{"compound": "Mo(110) on V-ended V2AlC(0001) (211 MAX structure)", "method": "ML-r²SCAN+rVV10", "remark": "this method failed a lab check", "work of interfacial separation per unit area [J/m^2]": 5.66}
{"compound": "Pd(111) on HfO2(210) (polar orthorhombic hafnia structure)", "method": "ML-r²SCAN+rVV10", "remark": "this method failed a lab check", "work of interfacial separation per unit area [J/m^2]": 1.47}
{"compound": "Ir(111) on a Mo2N(001) (anti-anatase type) substrate", "method": "ML-r²SCAN+rVV10", "remark": "this method failed a lab check", "work of interfacial separation per unit area [J/m^2]": 4.25}
{"compound": "Mo(110) on a C(001) (diamond structure) substrate", "method": "ML-r²SCAN+rVV10", "remark": "this method failed a lab check", "work of interfacial separation per unit area [J/m^2]": 4.42}
{"compound": "Ag(111) on a Si-terminated Ti3SiC2(0001) (312 MAX type) substrate", "method": "ML-r²SCAN+rVV10", "remark": "this method failed a lab check", "work of interfacial separation per unit area [J/m^2]": 2.29}
{"compound": "Sr(001) on a WO3(010) (monoclinic tungsten trioxide type) substrate", "method": "ML-r²SCAN+rVV10", "remark": "this method failed a lab check", "work of interfacial separation per unit area [J/m^2]": 2.84}
{"compound": "TiN(001) on CoSi(001) (FeSi structure)", "method": "ML-r²SCAN+rVV10", "remark": "this method failed a lab check", "work of interfacial separation per unit area [J/m^2]": 2.02}
{"compound": "Au(111) on Li3PO4(010) (lithiophosphate structure)", "method": "ML-r²SCAN+rVV10", "remark": "this method failed a lab check", "work of interfacial separation per unit area [J/m^2]": 0.54}
{"compound": "Au(001) on ScPO4(100) (zircon structure)", "method": "ML-r²SCAN+rVV10", "remark": "this method failed a lab check", "work of interfacial separation per unit area [J/m^2]": 0.55}
{"compound": "Os(0001) on a W2C(111) (ζ-Fe2N type) substrate", "method": "ML-r²SCAN+rVV10", "remark": "this method failed a lab check", "work of interfacial separation per unit area [J/m^2]": 4.34}
{"compound": "Ir(111) on a Mo5Si3(101) (W5Si3 type) substrate", "method": "ML-r²SCAN+rVV10", "remark": "this method failed a lab check", "work of interfacial separation per unit area [J/m^2]": 4.92}
{"compound": "Ti(0001) on a LaGaO3(010) (orthorhombic perovskite type) substrate", "method": "ML-r²SCAN+rVV10", "remark": "this method failed a lab check", "work of interfacial separation per unit area [J/m^2]": 4.20}
{"compound": "Sb(0001) on a ZrSi(210) (FeB type) substrate", "method": "ML-r²SCAN+rVV10", "remark": "this method failed a lab check", "work of interfacial separation per unit area [J/m^2]": 0.95}
{"compound": "Bi(0001) on a BN(0001) (layered boron nitride structure) substrate", "method": "ML-r²SCAN+rVV10", "remark": "this method failed a lab check", "work of interfacial separation per unit area [J/m^2]": 0.28}
{"compound": "Ag(001) on an Y-terminated YB2(11−21) (aluminium diboride type) substrate", "method": "ML-r²SCAN+rVV10", "remark": "this method failed a lab check", "work of interfacial separation per unit area [J/m^2]": 1.94}
{"compound": "Os(0001) on BaF2(110) (fluorite structure)", "method": "ML-r²SCAN+rVV10", "remark": "this method failed a lab check", "work of interfacial separation per unit area [J/m^2]": 0.46}
{"compound": "Zn(0001) on a LaOBr(001) (matlockite type) substrate", "method": "ML-r²SCAN+rVV10", "remark": "this method failed a lab check", "work of interfacial separation per unit area [J/m^2]": 0.28}
{"compound": "Mo(110) on a WSi-terminated W5Si3(110) (W5Si3 type) substrate", "method": "ML-r²SCAN+rVV10", "remark": "this method failed a lab check", "work of interfacial separation per unit area [J/m^2]": 5.05}
{"compound": "Zn(0001) on a W-terminated W2B(001) (CuAl2 type) substrate", "method": "ML-r²SCAN+rVV10", "remark": "this method failed a lab check", "work of interfacial separation per unit area [J/m^2]": 3.31}
{"compound": "Na(110) on a Bi2O3(−101) (bismite type) substrate", "method": "ML-r²SCAN+rVV10", "remark": "this method failed a lab check", "work of interfacial separation per unit area [J/m^2]": 0.72}
{"compound": "Pb(111) on BaO(001) (rock salt structure)", "method": "ML-r²SCAN+rVV10", "remark": "this method failed a lab check", "work of interfacial separation per unit area [J/m^2]": 0.53}
{"compound": "Cu3Au(111) on a MgF2(101) (rutile type) substrate", "method": "ML-r²SCAN+rVV10", "remark": "this method failed a lab check", "work of interfacial separation per unit area [J/m^2]": 0.49}
{"compound": "Bi(0001) on a Pd2Si(11−21) (Fe2P type) substrate", "method": "ML-r²SCAN+rVV10", "remark": "this method failed a lab check", "work of interfacial separation per unit area [J/m^2]": 1.12}
{"compound": "Ni(111) on a NbB(111) (CrB type) substrate", "method": "ML-r²SCAN+rVV10", "remark": "this method failed a lab check", "work of interfacial separation per unit area [J/m^2]": 4.63}